Ba4SrLaAgGe2Te9 (space group P1) / ML-r2SCAN+rVV10 / E_f -1.4 eV/atom